Predictions of a model fitted to DFT for real and hypothetical materials

When Ga11 K1 O17 (R-3) is calculated with ML-r2SCAN meta-GGA, the formation energy is -2.05 eV/atom.

When Au2 Sn1 Zn4 (P42/mnm) is calculated with ML-r2SCAN meta-GGA, the formation energy is -0.08 eV/atom.

We ran ML-r²SCAN+rVV10 on the F-43m InAs(110)/Pn-3m SiC2N4(111) interface (remark: this method failed a lab check) and found that its work of separation is 0.76 J/m².

When Y2GaO6 (P21/c) is calculated with ML-r2SCAN meta-GGA, the bulk modulus is 107 GPa.

We ran ML-r²SCAN+rVV10 on monolayer InSe on graphite and found that its unrelaxed work of separation is 0.26 J/m².

When the (221) face of Al1 Ba3 C1 F7 O3 (Cmcm) (from the bulk band edges) is calculated with ML-HSE06 hybrid DFT, the ionization potential is 7.80 eV.

When Mn1 O6 Si2 Ti1 (Ama2) is calculated with ML-r²SCAN+U, the shear modulus is 57 GPa.

When the junction between Zn0.25Cd0.75Se0.3125Te0.6875 and Cd0.6875Mg0.3125Se0.125Te0.875 grown on Hg0.125Cd0.875Te(001) is calculated with ML-HSE06 + SOC (remark: this method failed a lab check), the electron barrier from the first layer into the second is 0.37 eV.

When O4 Sn1 Ti1 (Cm) is calculated with ML-GW (G₀W₀@r²SCAN), the predicted band gap is 3.92 eV.

We ran ML-r²SCAN+rVV10 on amorphous Ta51Bi33Sr16 oxide (remark: a learned potential made the glass) and found that its density is 7.74 g/cm³.

When the P-3m1 SrZn2As2(10-11)/P42/mmc PtS(101) interface is calculated with ML-r²SCAN+rVV10 with HSE06 band edges, the valence offset (film less substrate) is 0.68 eV.

When the (01-11) face of B24 P1 Ru15 (P3m1) is calculated with ML-r2SCAN meta-GGA, the work function is 4.93 eV.